We used a machine-learned model to estimate what the named method would give for every value below; these are not calculations or measurements. Some random noise has been added.

The relaxed work of separation that ML-r2SCAN+rVV10 assigns to Re(0001) in contact with rock salt-type NbN(001) across an interface containing 12.4 atoms of B per square nanometre (remark: this method has passed no lab check, and failed one on pairs that react) is 3.0 J/m².
[ML-HSE06] The neutral complex binding energy for the first-neighbour pair formed by Ru on the Ti sublattice and substitutional Br on the O site in rutile TiO2 is 2.9 eV.
For the centre in ZnSe resulting from the capture of the Zr_i defect by a single Zn vacancy, the ML-HSE06 defect-pair binding energy (all species neutral, positive for attraction) is 5.2 eV.
Turning to In0.5Ga0.5As, with In and Ga in alternate (001) planes (the real alloy is mostly random) containing Hf occupying one Ga site and Cu on the In sublattice as nearest neighbours (remark: all defects neutral), the ML-HSE06 pairwise binding energy amounts to about 1.0 eV.
